Values estimated by a neural network for possibly hypothetical materials:

Crystal	Method	Remark	Elastic modulus (E) [GPa]
amorphous B2O3–HfO2 (85.2 mol% B2O3, 14.8 mol% HfO2)	ML-r²SCAN+rVV10	a learned potential made the glass	38.8